Predictions of a model fitted to DFT

We ran ML-DFT (r2SCAN) on CaRuSiN (P4/nmm, no. 129) and found that its wavelength at the reflectance minimum is 468 nm.